monoclinic As4Ca3Ge2 [P21/c], substitutional Si on the As site (Si(As)) | ML-HSE06 (remark: further charges may be stable) | (0/-) CTL above the VBM: 0.26 eV
monoclinic AlCuSe3Zn [Pc], Cu vacancy (V(Cu)) | ML-DD-RSH-CAM (remark: further charges may be stable) | (0/-) CTL above the VBM: 0.26 eV
monoclinic Sr(IO3)2·H2O [C2/c], substitutional P on the O site (P(O)) | ML-HSE06 (remark: further charges may be stable) | (0/-) CTL above the VBM: 3.09 eV
monoclinic BLaO3 [P21/m], substitutional Mg on the La site (Mg(La)) | ML-DD-RSH-CAM (remark: further charges may be stable) | (0/-) CTL above the VBM: 1.96 eV
monoclinic Ga4O15Sc2Sr6 [C2], substitutional Mn on the Ga site (Mn(Ga)) | ML-r²SCAN with HSE06 band edges (remark: further charges may be stable) | (0/-) CTL above the VBM: 3.41 eV
triclinic CuS3TlZr [P-1], Cu vacancy (V(Cu)) | ML-HSE06 (remark: further charges may be stable) | (0/-) CTL above the VBM: 0.02 eV
monoclinic BRbSe3 [P21/c], substitutional N on the Se site (N(Se)) | ML-r²SCAN+rVV10 with HSE06 band edges (remark: further charges may be stable) | (0/-) CTL above the VBM: 0.89 eV
LaSe2 [P21/c], Bi on Se's site | ML-DD-RSH-CAM (remark: further charges may be stable) | (0/-) CTL above the VBM: 0.04 eV
NaCaGa3P4 [P2221], Fe on Ga's site | ML-r²SCAN with HSE06 band edges (remark: further charges may be stable) | (0/-) CTL above the VBM: 0.65 eV
Ba2As2O6 [P21/c], N on O's site | ML-HSE06 (remark: further charges may be stable) | (0/-) CTL above the VBM: 2.30 eV
orthorhombic Al4O7Sn [Pmn21], substitutional N on the O site (N(O)) | ML-r²SCAN with HSE06 band edges (remark: further charges may be stable) | (0/-) CTL above the VBM: 2.07 eV
rhombohedral BiS [R3m], substitutional N on the S site (N(S)) | ML-r²SCAN+rVV10 with HSE06 band edges (remark: further charges may be stable) | (0/-) CTL above the VBM: 0.03 eV